Estimated by a model fitted to DFT

Crystal  Method  Remark  Work of separation [J/m²]
CdP2(100) with a NbGe2(10-11) overlayer  ML-predicted r2SCAN+rVV10  this method failed a lab check: work of separation  1.31
RbHoS2(0001) with a PtIn2(111) overlayer  ML-predicted r2SCAN+rVV10  this method failed a lab check: work of separation  0.33
Mo3Ge(100) with a FeRh(100) overlayer  ML-predicted r2SCAN+rVV10  -  4.6
F-43m BN(110) on P4/mmm K2PdCl4(201)  ML-predicted r2SCAN+rVV10  -  0.36
Au(111) with a RhTe(10-10) overlayer  ML-predicted r2SCAN+rVV10  -  1.1
Fd-3m Si(111) on I-42d ZnGeAs2(110)  ML-predicted r2SCAN+rVV10  -  1.79
NiB(111) with a Cr5B3(112) overlayer  ML-predicted r2SCAN+rVV10  -  4.73
Ir(100) with a V3B2(201) overlayer  ML-predicted r2SCAN+rVV10  -  6.06
Pt(111) with a Mo5Ge3(101) overlayer  ML-predicted r2SCAN+rVV10  -  4.3
BaSe(100) with a BaHI(001) overlayer  ML-predicted r2SCAN+rVV10  -  0.34
SnF4(001) with a Pb2OClF(010) overlayer  ML-predicted r2SCAN+rVV10  -  0.24
LaSn3(110) with a BaNbO3(110) overlayer  ML-predicted r2SCAN+rVV10  -  1.03